Machine-learning estimates, not calculations

With ML-predicted r²SCAN+rVV10, we obtain for MgCu2 (100)/RuAl (100) a work of separation of 3.95 J/m².

Calculations on ZrW2 (111)/SrAl4O7 (100) with ML-predicted r²SCAN+rVV10 (remark: this method failed a lab check: work of separation) yield a work of separation of 1.85 J/m².

With ML-predicted r²SCAN+rVV10, we obtain for YAg (110)/cubic GaN (110) (remark: this method failed a lab check: work of separation) a work of separation of 2.36 J/m².

With ML-predicted r²SCAN+rVV10, we obtain for Nb3B4 (001)/GaO2H (100) (remark: this method failed a lab check: work of separation) a work of separation of 1.95 J/m².

With ML-predicted r²SCAN+rVV10, we obtain for Pnnm CuSe2(001) on Pm-3m PdCu3(100) a work of separation of 2.25 J/m².

Calculations on VB (010)/Au (110) with ML-predicted r²SCAN+rVV10 yield a work of separation of 3.84 J/m².

Calculations on P63/mmc Re(0001) on P-3m1 SrMg2As2(0001) with ML-predicted r²SCAN+rVV10 (remark: this method failed a lab check: work of separation) yield a work of separation of 2.04 J/m².

Calculations on MgF2 (110)/BaAu2P4 (001) with ML-predicted r²SCAN+rVV10 yield a work of separation of 0.5 J/m².

With ML-predicted r²SCAN+rVV10, we obtain for AlB2-type YSi2 (11-20)/YCuS2 (001) (remark: this method failed a lab check: work of separation) a work of separation of 0.93 J/m².

With ML-predicted r²SCAN+rVV10, we obtain for MgMoN2 (0001)/Ca2SnO4 (010) a work of separation of 2.55 J/m².

With ML-predicted r²SCAN+rVV10, we obtain for Fd-3m Ca2Ta2O7(110) on Fm-3m Rb2TeCl6(110) a work of separation of 0.5 J/m².

With ML-predicted r²SCAN+rVV10, we obtain for TbMg (100)/BiOBr (001) (remark: this method failed a lab check: work of separation) a work of separation of 1.72 J/m².